ScFe₆Ge₄ (space group R3̄m, #166), neutral germanium vacancy, Ge-rich by ML-r2SCAN meta-GGA → defect formation energy 1.82 eV
Rb₄BeAl₃Ti₃O₁₂(PaO₄) (space group P1, #1), neutral oxygen vacancy, O-rich by ML-r2SCAN meta-GGA → defect formation energy 5.76 eV
ZnGaF5 (space group Immm) by ML-r2SCAN+rVV10 → energy of formation -2.76 eV/atom
ScY₃Au₂ (space group Pmc2₁, #26) by ML-r2SCAN meta-GGA → shear modulus 26.3 GPa
TiAl(101) on AlN(11−20) (wurtzite structure) by ML-r2SCAN+rVV10 with HSE06 band edges → electron barrier 2.57 eV
TiPdGe/β-Ga₂O₃(001) by ML-r2SCAN with HSE06 band edges (remark: this method failed a lab check) → electron barrier 0.06 eV
Hf₆ZrTiP₁₆ (space group Cm, #8) by ML-r2SCAN meta-GGA → bulk modulus 127 GPa
Cs₃NaCd₄Te₆ (space group Cmc2₁, #36) by ML-r2SCAN+rVV10 → hole mass 1.06 m_e
Tl₅Pb (space group Cmmm, #65), (131) surface by ML-r2SCAN meta-GGA → work function 3.69 eV
Ra₄SrO₅ (space group R3̄m, #166) by ML-r2SCAN+rVV10 → predicted band gap 2.43 eV
Fr₃CuNi₂F₉ (space group P3̄m1, #164) by ML-HSE06 hybrid DFT → predicted band gap 3.10 eV
C16H18O8Zn (space group C2) by ML-r2SCAN meta-GGA → mean electron mass 6.8 m_e
SrCdGa₃₀P₃₀S₂ (space group P2₁/c, #14) by ML-r2SCAN+rVV10 → static permittivity 12.7
LiVCoGa (space group F4̄3m, #216) by ML-r2SCAN meta-GGA → hole mass 0.81 m_e
MgNiCo2O6 (space group P-1), (110) surface by ML-r2SCAN+U+rVV10 → ionization energy 6.50 eV
Ga₂Br₂F₇ (space group P2₁/c, #14) by ML-r2SCAN meta-GGA → electronic permittivity by r2SCAN 2.68
BaSr₂Sb₆Pd₃ (space group Amm2, #38), (001) surface by ML-r2SCAN meta-GGA → work function 3.75 eV
film of Co₂B(101) on Cu₂ZnGeS₄(001) by ML-r2SCAN+rVV10 (remark: this method failed a lab check) → work of separation 1.89 J/m²
Sr₂MgAs₂ (space group Cmc2₁, #36), gadolinium substituting for magnesium by ML-r2SCAN+rVV10 with HSE06 band edges (remark: further charges may be stable; 4f levels left out) → transition level above valence band (+1/0) 1.78 eV
Mg₂SnSiP₄ (space group I4̄, #82), interstitial hydrogen, in the growth environment that most promotes this defect by ML-r2SCAN with HSE06 band edges (remark: further charges may be stable) → formation energy with Fermi level in mid gap 1.45 eV
YbSi₂(112̄1)/Sc₄C₃(100) interface by ML-r2SCAN+rVV10 with HSE06 band edges (remark: this method failed a lab check) → electron barrier 0.73 eV
Ba₃SnCl₈ (space group P4₃2₁2, #96) by ML-r2SCAN+rVV10 → hole mass 4.6 m_e
La2Pt3ZnHf4 (space group P-4m2) by ML-r2SCAN meta-GGA → plasma frequency 3.04 eV
Cs₄SiTe₄ (space group P4̄3m, #215) by ML-HSEsol → energy of formation -0.95 eV/atom
PbF₂(111) on an YPO₄(100) substrate by ML-r2SCAN+rVV10 with HSE06 band edges → valence offset (film less substrate) 0.50 eV
ML MoS₂/Ti(101̄1) by ML-r2SCAN+rVV10 → unrelaxed work of separation 3.86 J/m²
ZrOs/InGaAs₂(110) by ML-r2SCAN with HSE06 band edges (remark: this method failed a lab check) → electron barrier -0.23 eV
ZnNiF₄ (space group C2/c, #15) by ML-r2SCAN+U → energy of formation -2.42 eV/atom
La₃PdTi₃ (space group Cmcm, #63) by ML-r2SCAN meta-GGA → shear modulus 16.9 GPa
film of Cu₃TaTe₄(110) on TiNiSn(110) by ML-r2SCAN+rVV10 (remark: this method failed a lab check) → work of separation 1.66 J/m²
P42/nmc HfO2(001) on C2/m AlNbO4(001) by ML-r2SCAN+rVV10 with HSE06 band edges → valence offset (film less substrate) -0.23 eV
ZnSnP₂ (space group I4̄2d, #122), neutral phosphorus vacancy, P-rich by ML-r2SCAN+rVV10 → defect formation energy 2.01 eV